Values estimated by a neural network.

Calculations on HfNiGa2 (No. 63) with ML-r²SCAN yield a plasma frequency of 3.97 eV.
Calculations on NiAu6Zn5 (No. 71) with ML-r²SCAN yield a plasma frequency of 6.99 eV.
With ML-r²SCAN+rVV10, we obtain for Rb8IrS2 (C2/m) a plasma frequency of 1.35 eV.
Calculations on NbFe2B (No. 63) with ML-r²SCAN yield a plasma frequency of 2.27 eV.